{"formula": "LaCo3O6", "sg": "C2/c", "xc": "ML-DFT (r2SCAN)", "compression modulus [GPa]": 160}
{"formula": "Nd2Y5Sc4In8GaPd12", "sg": "R3m, #160", "xc": "ML-DFT (r2SCAN)", "compression modulus [GPa]": 97}
{"formula": "NbIr8", "sg": "I4/mmm", "xc": "ML-DFT (r2SCAN)", "compression modulus [GPa]": 356}
{"formula": "SnRuAlSi2", "sg": "I4mm", "xc": "ML-DFT (PBEsol)", "compression modulus [GPa]": 118}
{"formula": "Rb5CuP2", "sg": "R-3m", "xc": "ML-r²SCAN+rVV10", "compression modulus [GPa]": 19}
{"formula": "Lu3MnGa2N3", "sg": "P31m, #157", "xc": "ML-DFT (r2SCAN)", "compression modulus [GPa]": 124}
{"formula": "CuGaSbO5", "sg": "C2/c, #15", "xc": "ML-DFT (r2SCAN)", "compression modulus [GPa]": 147}
{"formula": "Ti2FeSi21Mo8Pd14", "sg": "R3m", "xc": "ML-DFT (r2SCAN)", "compression modulus [GPa]": 187}
{"formula": "Ta2MoFe6", "sg": "P63mc", "xc": "ML-DFT (r2SCAN)", "compression modulus [GPa]": 199}
{"formula": "Ge4SbTe4", "sg": "P3m1", "xc": "ML-r²SCAN+rVV10", "compression modulus [GPa]": 37}
{"formula": "Ba6B2Sc4O15", "sg": "C2", "xc": "ML-DFT (r2SCAN)", "compression modulus [GPa]": 106}
{"formula": "Ti3C2H", "sg": "R-3m", "xc": "ML-DFT (PBEsol)", "compression modulus [GPa]": 199}